ML-r²SCAN+rVV10 with HSE06 band edges predicts that Rh at the Cd position in Cd₄BeSe₅ (I4̄) (optimal growth conditions for forming the defect) (remark: further charges may be stable) has a formation energy with Fermi level in mid gap of 1.62 eV. ML-r²SCAN+rVV10 with HSE06 band edges predicts that a Zn monovacancy in Be₂ZnCdNi₂S₆ (Cmc2₁) (optimal growth conditions for forming the defect) (remark: further charges may be stable) has a formation energy with Fermi level in mid gap of 0.92 eV. an ML model of the study of a defect (r²SCAN, against HSE06's band edges) predicts that a native K interstitial in KNa₂Si₂P₃O₁₃ (P1̄) (remark: further charges may be stable) has a defect's formation energy in mid-gap, under the growth that favours it of 1.38 eV. an ML model of the study of a defect (r²SCAN, against HSE06's band edges) predicts that V on Ti's site in ZnTiN2 (Pna21) (remark: further charges may be stable) has a defect's formation energy in mid-gap, under the growth that favours it of 0.03 eV. an ML model of the study of a defect (r²SCAN+rVV10, against HSE06's band edges) predicts that interstitial Sn in PbS₃ (P2₁/m) (remark: further charges may be stable) has a defect's formation energy in mid-gap, under the growth that favours it of 1.62 eV. ML-r²SCAN+rVV10 with HSE06 band edges predicts that As at the S position in Mg₂TeS (I4̄2d) (optimal growth conditions for forming the defect) (remark: further charges may be stable) has a formation energy with Fermi level in mid gap of 0.80 eV. ML-r²SCAN with HSE06 band edges gives Y at the Ba position in BaSiN₂ (Cmce) (optimal growth conditions for forming the defect) (remark: further charges may be stable) a formation energy with Fermi level in mid gap of 0.99 eV. ML-r²SCAN with HSE06 band edges predicts that a Dy monovacancy in Dy₂ZnS₄ (Pnma) (optimal growth conditions for forming the defect) (remark: further charges may be stable) has a formation energy with Fermi level in mid gap of 1.98 eV. ML-r²SCAN with HSE06 band edges predicts that B at the Si position in Sr₂SiO₄ (P2₁/c) (optimal growth conditions for forming the defect) (remark: further charges may be stable) has a formation energy with Fermi level in mid gap of -0.19 eV. ML-r²SCAN with HSE06 band edges gives interstitial H in Ra₃SrW₄N₈O₄ (Pna2₁) (optimal growth conditions for forming the defect) (remark: further charges may be stable) a formation energy with Fermi level in mid gap of 0.15 eV. ML-r²SCAN with HSE06 band edges predicts that an O monovacancy in LiCrO₂ (R3̄m) (optimal growth conditions for forming the defect) (remark: further charges may be stable) has a formation energy with Fermi level in mid gap of 1.67 eV. ML-r²SCAN+rVV10 with HSE06 band edges gives antisite Se on the Mo sublattice in W₂MoSe₆ (P6̄m2) (optimal growth conditions for forming the defect) (remark: further charges may be stable) a formation energy with Fermi level in mid gap of 3.06 eV. ML-r²SCAN with HSE06 band edges predicts that a native Sm interstitial in Sm₆WO₁₂ (R3̄) (optimal growth conditions for forming the defect) (remark: further charges may be stable) has a formation energy with Fermi level in mid gap of 1.65 eV. ML-r²SCAN with HSE06 band edges gives Al at the Zn position in ZnInGaO₄ (R3m) (optimal growth conditions for forming the defect) (remark: further charges may be stable) a formation energy with Fermi level in mid gap of -1.28 eV. ML-r²SCAN+rVV10 with HSE06 band edges gives Sr at the Na position in Na₂Se (Fm3̄m) (optimal growth conditions for forming the defect) (remark: further charges may be stable) a formation energy with Fermi level in mid gap of -0.45 eV. ML-r²SCAN with HSE06 band edges gives Cr at the P position in BaCuSi₂P₃ (P2₁/m) (optimal growth conditions for forming the defect) (remark: further charges may be stable) a formation energy with Fermi level in mid gap of 2.32 eV. ML-r²SCAN with HSE06 band edges gives interstitial H in YP (Fm-3m) (in the growth that favours it most) (remark: further charges may be stable) a formation energy with Fermi level in mid gap of 1.03 eV. ML-r²SCAN+rVV10 with HSE06 band edges predicts that Ba at the Zn position in AgZn₂AlTe₄ (I4̄2m) (optimal growth conditions for forming the defect) (remark: further charges may be stable) has a formation energy with Fermi level in mid gap of 2.01 eV. an ML model of the study of a defect (r²SCAN+rVV10, against HSE06's band edges) gives interstitial H in FrCaP (P4/nmm) (remark: further charges may be stable) a defect's formation energy in mid-gap, under the growth that favours it of 0.97 eV. ML-r²SCAN with HSE06 band edges predicts that interstitial H in Mg2GeSe4 (Pnma) (in the growth that favours it most) (remark: further charges may be stable) has a formation energy with Fermi level in mid gap of 1.54 eV. ML-r²SCAN+rVV10 with HSE06 band edges gives Sb vacancy in BiSbSe3 (P21/m) (in the growth that favours it most) (remark: further charges may be stable) a formation energy with Fermi level in mid gap of 0.61 eV. an ML model of the study of a defect (r²SCAN+rVV10, against HSE06's band edges) predicts that Cr at the Al position in Cu₂InAlTe₄ (I4̄) (remark: further charges may be stable) has a defect's formation energy in mid-gap, under the growth that favours it of 0.89 eV. ML-r²SCAN with HSE06 band edges predicts that Hg at the Ba position in BaNiO₂ (Cmcm) (optimal growth conditions for forming the defect) (remark: further charges may be stable) has a formation energy with Fermi level in mid gap of 1.05 eV. an ML model of the study of a defect (r²SCAN+rVV10, against HSE06's band edges) gives interstitial Ni in In₂Te₅ (Cc) (remark: further charges may be stable) a defect's formation energy in mid-gap, under the growth that favours it of 1.11 eV. an ML model of the study of a defect (r²SCAN+rVV10, against HSE06's band edges) predicts that interstitial H in Hg₂CdTe₃ (Cc) (remark: further charges may be stable) has a defect's formation energy in mid-gap, under the growth that favours it of 1.34 eV. ML-r²SCAN with HSE06 band edges predicts that N at the Mg position in CuMgVO₄ (Cmcm) (optimal growth conditions for forming the defect) (remark: further charges may be stable) has a formation energy with Fermi level in mid gap of 3.24 eV. ML-r²SCAN with HSE06 band edges gives antisite P on the O sublattice in CsCdP₃O₉ (Pnma) (optimal growth conditions for forming the defect) (remark: further charges may be stable) a formation energy with Fermi level in mid gap of 3.31 eV. ML-r²SCAN with HSE06 band edges predicts that a native Sr interstitial in SrO (P6₃/mmc) (optimal growth conditions for forming the defect) (remark: further charges may be stable) has a formation energy with Fermi level in mid gap of 3.53 eV. ML-r²SCAN with HSE06 band edges gives C on B's site in CsBC2O6 (I-42d) (in the growth that favours it most) (remark: further charges may be stable) a formation energy with Fermi level in mid gap of 1.72 eV. ML-r²SCAN with HSE06 band edges predicts that a native Ni interstitial in NiSnOS (P1̄) (optimal growth conditions for forming the defect) (remark: further charges may be stable) has a formation energy with Fermi level in mid gap of 1.33 eV. ML-r²SCAN with HSE06 band edges predicts that a F monovacancy in RbTlCaF₄ (I4mm) (optimal growth conditions for forming the defect) (remark: further charges may be stable) has a formation energy with Fermi level in mid gap of 0.63 eV.